Calculated results with some random noise added

Compound	Space group	System	Method	Remark	Result
bixbyite scandia	No. 206	diffusion of interstitial zirconium, charge state +2	approximate r2SCAN meta-GGA	-	migration barrier for 3D diffusion 1.73 eV
rhombohedral lithium tantalate	No. 161	diffusion of interstitial lanthanum, charge state +3	approximate HSE06 hybrid DFT	-	migration energy barrier E$_{m}$ parallel to the (0 0 1) plane 4.74 eV
m-hafnia	-	nitrogen interstitial adjacent to sulfur substituting for oxygen	approximate HSE06 hybrid DFT	S_O–N_i(+8) may not be converged; S_O–N_i can rearrange into a lower defect; the host may rearrange around S_O(+6); S_O(+6) may not be converged; N_i can rearrange into a lower defect; a level of S_O–N_i may be missing	binding energy E$_{b}$ (isolated defects minus complex) for (S$_\text{O}$-N$_\text{i}$)[+8] formed from S$_\text{O}$[+6] + N$_\text{i}$[+2] -1.79 eV
YOF	R-3m	Li migration by the interstitial mechanism, rhombohedral, charge +1	approximate HSE06 hybrid DFT	The lowest form's or the saddle's largest moves, in the smaller cell and then in HSE06, add up to over 0.8 Å, so HSE06's value is less sure	migration energy barrier E$_{m}$ parallel to the (0 0 1) plane 1.64 eV